Machine-learning estimates, not calculations

[ML-HSE06] α-quartz SiO2, nearest-neighbour pair of one Fe atom in place of a host Si atom and substitutional S on the O site (remark: shallow levels aren't counted): transition level for +1/0 relative to the VBM = 2.11 eV
[estimated HSE06] monoclinic HfO2, Al_Hf-Co_i pair (remark: shallow levels aren't counted): location of ε(+2/+1) above the valence band edge = 1.77 eV
[estimated HSE06] 2H-MoS2 in P63/mmc, Sc_Mo-Ti_Mo pair (remark: shallow levels aren't counted): transition level above valence band (-2/-3) = 1.12 eV
[ML-HSE06] hexagonal La2O3, nearest-neighbor pair of scandium on the lanthanum site and arsenic substituting for oxygen (remark: shallow levels aren't counted): position of the +7/+5 level above the VBM = 1.01 eV